Output of a DFT surrogate for possibly hypothetical materials (not calculations):

When the (31-1) face of monoclinic Mg4Mn3Sc in No. 12 is calculated with ML-RPBE, the adsorption energy of atomic nitrogen at the GGA-RPBE level is -1.47 eV.
We ran ML-r2SCAN+rVV10 on fcc Au(111) on trigonal SnSe2(0001) (remark: this method failed a lab check) and found that its work of separation is 0.77 J m⁻².
When amorphous SiLaON (38.7 at.% Si, 2.9 at.% La, 11.7 at.% O and 46.7 at.% N) is calculated with ML-r2SCAN+rVV10 (remark: a learned potential made the glass), the volumetric mass density is 3.30 g cm⁻³.
When cubic Al2Hf6O in No. 225 is calculated with ML-r2SCANh, the ΔH_f is -0.78 eV/atom.
When orthorhombic AlBiCdTe in No. 29 (at 300 K) is calculated with ML-r2SCAN, the isotopically pure lattice thermal conductivity is 3.18 W/mK.
We ran ML-r2SCAN+U on Rb2KRhF6 in Fm-3m and found that its bulk elastic modulus is 41.5 GPa.
We ran ML-HSEsol on triclinic BeCd2GaGe2P5S in No. 1 (remark: without LO-TO splitting) and found that its top zone-centre optical mode is 514 cm-1.
We ran ML-r2SCAN on the (1-10) face of triclinic Au14IrPd14Pt in No. 1 and found that its E_surf is 1.30 J m⁻².
We ran ML-r2SCAN on orthorhombic BIr2Pt12WZn5 in No. 74 (remark: without LO-TO splitting) and found that its top zone-centre optical mode is 423 cm-1.
When Zn0.8125Mg0.1875Te/In0.375Al0.625As on GaSb(110) is calculated with ML-HSE06 + SOC (remark: this method failed a lab check), the valence-band offset (Zn0.8125Mg0.1875Te minus In0.375Al0.625As) is -0.11 eV.
When Te45N39Al16 glass is calculated with ML-r2SCAN+rVV10 (remark: a learned potential made the glass), the elastic modulus (E) is 35.5 GPa.
We ran ML-r2SCAN on a dilute Co solute in Ni in Im-3m and found that its enthalpy of solution from the pure element is -0.01 eV.